These calculated values have been blurred a little, so none is exact.

For the binding energy (positive if they attract) (P_Si(+1) + v_Si(-3) → P_Si–v_Si(-2)) for P on Si's site next to a vacancy of Si in 4H-SiC (P63mc) (remark: P_Si–v_Si can rearrange into a lower defect; v_Si can rearrange into a lower defect), the approximate HSE06 hybrid DFT value is about 1.29 eV.
The valence offset (film less substrate) that approximate r2SCAN+rVV10 with HSE06 band edges assigns to tetragonal HgCdTe2(001) [zincblende (100)] grown on cubic BP(100) is about 0.2 eV.
The transition level above valence band (+1/-1) for a nitrogen atom occupying an oxygen lattice site neighboring a missing oxygen atom in β-gallium sesquioxide (C2/m, #12), according to approximate r2SCAN meta-GGA, is about 2.4 eV.
This section concerns N on Si's site in diamond cubic Si (Fd-3m), whose transition level below conduction band (+1/0) in approximate HSE06 hybrid DFT is about 0.85 eV.
Entry for an aluminum atom occupying a gallium lattice site neighboring an interstitial hydrogen atom in gallium mononitride: approximate HSE06 hybrid DFT binding energy (positive if they attract) (between neutral defects) = about -0.06 eV.
Checked the approximate HSE06 hybrid DFT transition level below conduction band (-1/-2) for Mo on W's site next to a vacancy of W in 2H-WS2 (P63/mmc) and got about 0.62 eV.
Next is Er5Ga3 on BeTe(001) (remark: this method failed its lab check; 4f levels left out), where approximate r2SCAN with HSE06 band edges puts the electron barrier at about 0.3 eV.
